# Properties predicted by machine learning for possibly hypothetical materials (not simulated directly)

[ML-r2SCAN with spin–orbit coupling] Y2SnMoO8 (Cmmm): spin-splitting energy ΔE (CB) = 0.0 meV
[ML-r2SCAN with spin–orbit coupling] C5H9WO6P2S (P-1, triclinic): spin-splitting energy ΔE (CB) = 0.0 meV
[ML-r2SCAN with spin–orbit coupling] AgTlLi2Cl6 (R3, rhombohedral): spin-splitting energy ΔE (CB) = 0.0 meV
[ML-r2SCAN with spin–orbit coupling] V2ZnO6 (C2/c, monoclinic): spin-splitting energy ΔE (CB) = 0.0 meV
[ML-r2SCAN with spin–orbit coupling] BaNaKI4 (P2_1, monoclinic): spin-splitting energy ΔE (CB) = 0.1 meV
[ML-r2SCAN with spin–orbit coupling] PtZnRa3O6 (R-3c, rhombohedral): spin-splitting energy ΔE (CB) = 0.0 meV
[ML-r2SCAN with spin–orbit coupling] CsSiTe2 (I-42m, tetragonal): spin-splitting energy ΔE (CB) = 0.2 meV
[ML-r2SCAN with spin–orbit coupling] K2SrC2O6 (R-3m, rhombohedral): spin-splitting energy ΔE (CB) = 0.0 meV
[ML-r2SCAN with spin–orbit coupling] SnBa2SrS4 (P2/m, monoclinic): spin-splitting energy ΔE (CB) = 0.0 meV
[ML-r2SCAN with spin–orbit coupling] ScBaIO6 (P-31c, trigonal): spin-splitting energy ΔE (CB) = 0.0 meV
[ML-r2SCAN with spin–orbit coupling] Os2GaAl3 (C2): spin-splitting energy ΔE (CB) = 45.3 meV
[ML-r2SCAN with spin–orbit coupling] C3H9N3O2 (P212121): spin-splitting energy ΔE (CB) = 0.0 meV